Estimated by a model fitted to DFT

ML-r²SCAN+rVV10 gives P6/mmm TaB2(0001) on Im-3m K(100) an interface separation energy of 1.46 J m-2.
ML-r²SCAN+rVV10 gives the SrMg(110) [Pm-3m]/thorium oxytelluride (001) [P4/nmm] interface (remark: this method failed a lab check: work of separation) an interface separation energy of 0.86 J m-2.
ML-r²SCAN+rVV10 predicts that the calcium sulfate (001) [Cmcm]/Sb2TeSe2(0001) [R3m] interface has an interface separation energy of 0.24 J m-2.
ML-r²SCAN+rVV10 predicts that P6/mmm YSi2(10-11) on P-31m Ta2N(10-10) has an interface separation energy of 3.12 J m-2.
ML-r²SCAN+rVV10 predicts that the magnesium phosphide (110) [Ia-3]/germanium telluride (11-20) [R3m] interface has an interface separation energy of 1.02 J m-2.
ML-r²SCAN+rVV10 predicts that P4/mmm MnPd(101) on P63/mmc Mg(0001) has an interface separation energy of 2.47 J m-2.
ML-r²SCAN+rVV10 gives the silver gallium telluride (101) [I-42d]/Ca2PI(0001) [R-3m] interface an interface separation energy of 0.2 J m-2.
ML-r²SCAN+rVV10 predicts that Pm-3m AuZn(100) on P-4m2 Si3Ge(210) [diamond structure (310)] (remark: this method failed a lab check: work of separation) has an interface separation energy of 2.14 J m-2.
ML-r²SCAN+rVV10 predicts that the nickel subsulfide (21-31) [R32]/Ta2Ni(101) [I4/mcm] interface has an interface separation energy of 3.65 J m-2.
ML-r²SCAN+rVV10 gives the Nb21S8(110) [I4/m]/zirconium nitride (100) [Fm-3m] interface an interface separation energy of 3.81 J m-2.
ML-r²SCAN+rVV10 gives F-43m InP(100) on I4/m Ba2CaWO6(001) an interface separation energy of 1.3 J m-2.
ML-r²SCAN+rVV10 predicts that the SmRh(111) [Pm-3m]/beryllium carbide (111) [Fm-3m] interface (remark: this method failed a lab check: work of separation) has an interface separation energy of 2.19 J m-2.